Machine-learning estimates for known or invented materials (not calculations).

monoclinic Ti₂Te₃ (P2₁/m) was studied in ML-r²SCAN, where its Young's modulus equals 68 GPa.
tetragonal Ca₂Pt₄Al₃Ge (P4̄m2) was studied in ML-r²SCAN, where its reflectance (450 nm) equals 57.6 %.
Within ML-r²SCAN, Mg2PdPt9 (P4/mmm) is found to have a permittivity at 633 nm (ε1) of -16.9.
monoclinic Cs₂K₂PtO₄ (C2/m) was studied in ML-r2SCAN shifted to the HSE06 gap, where its birefringence at 589 nm equals 0.95.